These calculated values have been blurred a little, so none is exact.

At the approximate HSE06 level, the pair binding energy (neutral defects, positive if bound) for the F–As complex ($\mathrm{F_{i}}$–$\mathrm{As_{Si}}$) in 4H-silicon carbide is 3.23 eV.
For a system consisting of Be on Si's site next to Ga on Si's site in 4H-SiC (P63mc) (remark: Be_Si–Ga_Si(+1) may not be converged; at or just beyond a band edge in HSE06), the approximate HSE06 E$_{c}$ − ε(+1/0) is 3.63 eV.
For the P–Mg complex ($\mathrm{P_{C}}$–$\mathrm{Mg_{Si}}$) in 4H-silicon carbide, we find the approximate r²SCAN E(d = 3.15 Å) − E(nearest pair) for q = -1 (lowest found) to be -0.28 eV.
The energy on the substitutional site in the first atomic layer of Ge relative to the main interface site that approximate HSE06 assigns to GaAs on Ge(110) with Tl incorporated on Ge sites at the interface (1.46×10¹⁴ per cm²) is 0.06 eV.
Within approximate r²SCAN, the E$_{m}$ along [0 1 0] for W interstitial migration in ordered crystalline IGZO (P2/m, no. 10, +4 charge state) (remark: In r2SCAN a form with the displaced host atom further from the guest, or the host further rearranged, lies up to 0.8 eV below the lowest compact form) comes to about 1.0 eV.
